Rough figures, taken from calculations and perturbed at random

| crystal | symmetry | case | theory | result |
|---|---|---|---|---|
| monoclinic HfO2 | - | complex of a Si_Hf substitution and a Cu atom at an interstitial site | approximate HSE06 | charge-conserving binding energy for Si_Hf(0) + Cu_i(+2) → Si_Hf–Cu_i(+2) 0.98 eV |
| C | Fd-3m | substitutional tin on the carbon sublattice beside oxygen on the carbon site | approximate HSE06 | charge-conserving binding energy for O_C(+1) + Sn_C(0) → O_C–Sn_C(+1) 2.89 eV |
| β-Ga2O3 | C2/m | S_O substitutional defect directly beside Fe on the Ga sublattice | approximate HSE06 | binding energy (positive if they attract) (between neutral defects) -0.04 eV |
| monoclinic ZrO2 | - | H at an interstitial site as a nearest neighbour of a single Al atom replacing Zr | approximate HSE06 | stabilization energy of the pair in Al_Zr(-1) + H_i(-1) → Al_Zr–H_i(-2) -0.04 eV |